Predictions of a model fitted to DFT.

Sr2ScO3F in I4mm
functional: ML-r²SCAN+SOC
SOC-induced valence-band spin splitting: 0.0 meV

Li4Al2RhF14 in Aea2
functional: ML-r²SCAN+SOC
SOC-induced valence-band spin splitting: 0.0 meV

Ga16H18N2O in P-1
functional: ML-r²SCAN+SOC
SOC-induced valence-band spin splitting: 0.0 meV

KPaAsN in R3m
functional: ML-r²SCAN+SOC
SOC-induced valence-band spin splitting: 32.1 meV

MgY4S7 in P-3m1
functional: ML-r²SCAN+SOC
SOC-induced valence-band spin splitting: 0.0 meV

MgYO2Br in C2/m
functional: ML-r²SCAN+SOC
SOC-induced valence-band spin splitting: 0.0 meV

CsKCdH4 in Cmcm
functional: ML-r²SCAN+SOC
SOC-induced valence-band spin splitting: 0.0 meV

Eu5(BO3)3F in Pnma
functional: ML-r²SCAN+SOC
SOC-induced valence-band spin splitting: 0.0 meV

Ag5CaTaP4 in Fddd
functional: ML-r²SCAN+SOC
SOC-induced valence-band spin splitting: 0.0 meV

SrZr2O5 in Cmcm
functional: ML-r²SCAN+SOC
SOC-induced valence-band spin splitting: 0.0 meV

ZrSn3F10 in Cmcm
functional: ML-r²SCAN+SOC
SOC-induced valence-band spin splitting: 0.0 meV

Rb2LiAl3F12 in R-3m
functional: ML-r²SCAN+SOC
SOC-induced valence-band spin splitting: 0.0 meV

Ba3Ta3Fe2O13 in C2221
functional: ML-r²SCAN+SOC
SOC-induced valence-band spin splitting: 0.2 meV

Cs7Cd3I13 in I4/mcm
functional: ML-r²SCAN+SOC
SOC-induced valence-band spin splitting: 0.0 meV

WSBr4 in P-1
functional: ML-r²SCAN+SOC
SOC-induced valence-band spin splitting: 0.0 meV

HgWO4 in C2/c
functional: ML-r²SCAN+SOC
SOC-induced valence-band spin splitting: 0.0 meV